Estimates, from a fitted model

# ML-estimated band gap [eV]; ML-estimated formation enthalpy [eV/atom]; ML-estimated Debye θ [kelvin]; ML-estimated thermal conductivity [W m⁻¹ K⁻¹]; ML-estimated melting point T_m [K]
ZrNI0.3Br0.7 2.37, -1.80, 247, 4.88, 1636
KCe2CuSe4 1.56, -1.76, 202, 1.21, 1499
Er2BrClO2 5.69, -3.37, 247, 3.37, 1686
K0.94Rb0.06S3 2.45, -0.63, 212, 1.26, 572
Zn0.9Cd2.1As2 0.40, -0.17, 200, 1.36, 1011
Li2Al2GeO6 6.46, -2.80, 656, 5.7, 1620
KLaO3 4.06, -2.48, 312, 1.90, 1472
Li0.26Ag0.74GaSe2 2.00, -0.64, 210, 0.77, 1087
Cs2Sn0.89In0.1I5.9 1.21, -1.07, 97.7, 0.389, 711
InP0.7Sb0.3 0.82, -0.27, 261, 8.7, 1065
Na12La2Sn4O13 3.02, -1.94, 325, 1.57, 1172
Ca2TaN3 2.73, -1.42, 392, 4.85, 1946
ScSe4 1.05, -1.01, 206, 2.12, 1021
KFe(WO4)2 2.50, -2.12, 271, 2.60, 1332
CaYCuSi2O9 2.94, -2.89, 512, 3.55, 1664
Ba0.84Ni0.16WO4 3.45, -2.62, 301, 2.11, 1594
CsTbSe4 1.69, -1.35, 184, 0.85, 1240
Rb2TeI2Br4 1.67, -1.04, 123, 0.444, 822
Zn1.8Hg0.2SbN3 1.47, -0.01, 427, 8.5, 1378
Pb0.9Sr0.1S 0.91, -0.67, 201, 0.95, 1284
NbNSe 0.97, -0.93, 325, 9.7, 1659
CdDy0.1Cr1.9S4 [Fd-3m, No. 227] 1.62, -0.94, 298, 3.84, 1655
MnPdCl4 2.38, -1.12, 183, 2.94, 724
Cd0.2In2.4Ag0.376Cu0.024S4 1.77, -0.69, 242, 2.03, 1251
CaMg2Si2O7 7.28, -3.29, 600, 2.77, 1752
Ir0.67Se0.06S1.94 1.55, -0.47, 374, 8.9, 1434
SrGeGa2O6 4.76, -2.43, 457, 2.99, 1755
Ca2CdFeO3Se 1.69, -2.17, 328, 2.65, 1637
Cs0.95Rb0.05Cl [Fm-3m, No. 225] 8.16, -2.29, 149, 0.78, 910
Tl10Cd2Sb4S13 1.86, -0.40, 137, 0.437, 752
As0.03P0.97 0.49, -0.02, 303, 13.9, 813
Hf0.35Ti1.65O4 3.18, -3.35, 596, 2.99, 1976